Machine-learning estimates for materials that may not exist.

According to ML-r²SCAN+rVV10, amorphous 44.9Ga2O3–55.1GeO2 (mol%) (remark: a learned potential made the glass) has a formation energy of -1.87 eV/atom.

According to ML-r²SCAN+rVV10, amorphous 54BaO–46HfO2 (mol%) (remark: a learned potential made the glass) has a formation energy of -3.45 eV/atom.

According to ML-r²SCAN+rVV10, a-Si0.61B0.23Ca0.13Y0.03O1.059N0.454 (remark: a learned potential made the glass) has a formation energy of -2.35 eV/atom.

At the ML-r²SCAN+rVV10 level, a-Sb25As11Se48Te16 (remark: a learned potential made the glass) shows a formation energy of -0.08 eV/atom.

According to ML-r²SCAN+rVV10, amorphous Y81Ta19 oxide (remark: a learned potential made the glass) has a formation energy of -3.70 eV/atom.

At the ML-r²SCAN+rVV10 level, amorphous 53.8Al2O3–29.2HfO2–16.9BaO (mol%) (remark: a learned potential made the glass) shows a formation energy of -3.35 eV/atom.

At the ML-r2SCAN level, amorphous Si52Ca26Mg22 (remark: a learned potential made the glass) shows a formation energy of -0.20 eV/atom.

At the ML-r²SCAN+rVV10 level, a-Y24Se58Te18 (remark: a learned potential made the glass) shows a formation energy of -0.91 eV/atom.

At the ML-r²SCAN+rVV10 level, amorphous Hf72Al20Lu8 oxynitride with 25% N (remark: a learned potential made the glass) shows a formation energy of -3.11 eV/atom.

At the ML-r²SCAN+rVV10 level, amorphous 71WO3–29HfO2 (mol%) (remark: a learned potential made the glass) shows a formation energy of -2.60 eV/atom.

At the ML-r²SCAN+rVV10 level, amorphous Si63La27Zr10 oxide (remark: a learned potential made the glass) shows a formation energy of -3.28 eV/atom.

At the ML-r²SCAN+rVV10 level, a-Zr0.37Hf0.35Pb0.28O0.688N0.688 (remark: a learned potential made the glass) shows a formation energy of -2.27 eV/atom.

At the ML-r2SCAN level, Co81B13Mo6 amorphous alloy (remark: a learned potential made the glass) shows a formation energy of 0.10 eV/atom.

According to ML-r²SCAN+rVV10, amorphous 29La2O3–41.3MgO–24.5ZrO2–5.2TiO2 (mol%) (remark: a learned potential made the glass) has a formation energy of -3.47 eV/atom.

According to ML-r²SCAN+rVV10, a-Si0.7Y0.3O1.439N0.274 (remark: a learned potential made the glass) has a formation energy of -2.91 eV/atom.

At the ML-r²SCAN+rVV10 level, a-In28Se47S25 (remark: a learned potential made the glass) shows a formation energy of -0.38 eV/atom.

At the ML-r²SCAN+rVV10 level, a-Y0.44Si0.42Ba0.14O1.497N0.096 (remark: a learned potential made the glass) shows a formation energy of -3.34 eV/atom.

At the ML-r²SCAN+rVV10 level, amorphous Ga16Ge24Te60 (remark: a learned potential made the glass) shows a formation energy of -0.07 eV/atom.

At the ML-r²SCAN+rVV10 level, amorphous 78.9SnO2–13ZnO–4.9Al2O3–3.2Ga2O3 (mol%) (remark: a learned potential made the glass) shows a formation energy of -1.85 eV/atom.

According to ML-r²SCAN+rVV10, a-Nb39Se48Te13 (remark: a learned potential made the glass) has a formation energy of -0.62 eV/atom.

According to ML-r²SCAN+rVV10, a-Sb23Ga11Se57Te9 (remark: a learned potential made the glass) has a formation energy of -0.24 eV/atom.

According to ML-r²SCAN+rVV10, a-Si0.5Al0.5O1.524N0.151 (remark: a learned potential made the glass) has a formation energy of -2.86 eV/atom.

At the ML-r2SCAN level, Zr52Fe34Co14 amorphous alloy (remark: a learned potential made the glass) shows a formation energy of 0.02 eV/atom.

At the ML-r²SCAN+rVV10 level, amorphous 64Lu2O3–36Al2O3 (mol%) (remark: a learned potential made the glass) shows a formation energy of -3.56 eV/atom.